* indium tantalate (010) with a titanium nitride (001) overlayer: ML-r2SCAN+rVV10 (remark: this method failed a lab check) separation work 1.58 J m⁻²
* La15Al2Ge3Au4 (P2): ML-r2SCAN, from the Fermi surface directionally averaged Drude plasma energy 1.34 eV
* Zn₂In₂NiBiF₁₃ (P1, No. 1): ML-r2SCAN+U+rVV10 heat of formation -2.48 eV atom⁻¹
* gallium nitride (10-10)/Yb₃Ge₅ interface: ML-r²SCAN γ_int 1.17 J m⁻²
* ErPt2Pd (P63/mmc), (10-13) surface: ML-r²SCAN surface energy 1.72 J m⁻²
* AuIn₂ (111)/1L-MoSe₂ contact: ML-r2SCAN+rVV10 with HSE06 band edges (remark: this method failed a lab check) φBn 0.61 eV
* FeTa3 (Pm-3m), (111) surface: ML-r²SCAN workfunction 4.49 eV
* PrSc₃Al₂Zn₃Au₁₃ (Fmm2, No. 42): ML-r2SCAN, quasi-harmonic to first order r²SCAN orientation-averaged coefficient of linear thermal expansion at 300 K 15.0 ×10⁻⁶ K⁻¹
* YZrO₄ (010) surface (P-1, No. 2), from the bulk band edges: ML-HSE E_vac − E_VBM 6.32 eV
* Y₃MnUS₆ (R-3c, No. 167): ML-r2SCAN+rVV10 (remark: without LO-TO splitting) highest optical phonon frequency at Γ 325 cm^-1
* junction between KTaₓSb₁₋ₓO₃ (x = 0.25) and sodium antimonate, coherently strained to (001)-oriented SrTiO₃: an ML model of a dielectric-dependent hybrid + SOC (remark: this method failed a lab check) ΔEv (KTa₀.₂₅Sb₀.₇₅O₃ relative to NaSbO₃) 0.18 eV
* HfZn₃N₂O₉ (P2₁/c, No. 14), neutral O vacancy (VO), O-rich limit: ML-r²SCAN formation energy E_f 2.12 eV
* Cs₅Rb₃ZrS₂Br₁₀ (Cm, No. 8): ML-r2SCAN and r2SCAN+rVV10 static dielectric constant 5.84
* amorphous 51.5In₂O₃·27.3GeO₂·21.2SnO₂: ML-r2SCAN+rVV10 (remark: a learned potential made the glass) E 105 GPa
* rhombohedral GST124 (0001) contacted by fcc silver (110), coincidence cell 2: ML-r2SCAN+rVV10 with HSE06 band edges (remark: this method failed a lab check) φBn -0.15 eV
* BaYCuSe₃ (Cmcm, No. 63), Cu vacancy (VCu), under the most favorable growth conditions for the defect: ML-r2SCAN with HSE06 band edges (remark: further charges may be stable) formation energy (EF = Eg/2) -0.12 eV
* junction between aluminum nitride and InₓGa₁₋ₓN (x = 0.125), coherently strained to (0001)-oriented GaN: ML-HSE06 + SOC (remark: this method failed a lab check) ΔEc (In₀.₁₂₅Ga₀.₈₇₅N relative to AlN) -1.58 eV
* SnGeSb₁₀Au₆ (P3m1, No. 156): ML-r²SCAN heat of formation 0.00 eV atom⁻¹
* K₂Ag₂ZrSe₄ (C222, No. 21): ML-r2SCAN+rVV10 K0 27.6 GPa
* TlSn₂F₅ (P3, No. 143): ML-r²SCAN static dielectric constant 21.1
* La[Sc(OH)₄](SO₄)·H₂O (P-1, No. 2): ML-r2SCAN+rVV10 hole effective mass 10.0 m₀
* SrSc₂S₄ (Pnma, No. 62), Zr-on-Sc substitution (ZrSc), under the most favorable growth conditions for the defect: ML-r2SCAN with HSE06 band edges (remark: further charges may be stable) formation energy (EF = Eg/2) -0.63 eV
* InAs0.875P0.125/GaAs0.625Sb0.375 on InP(110): ML-HSE06 + SOC (remark: this method failed a lab check) ΔEv (InAs₀.₈₇₅P₀.₁₂₅ relative to GaAs₀.₆₂₅Sb₀.₃₇₅) -0.22 eV
* Ca₂Al₄VCu₃Pt (C2/m, No. 12): ML-DFT-LDA elastic shear modulus 47.0 GPa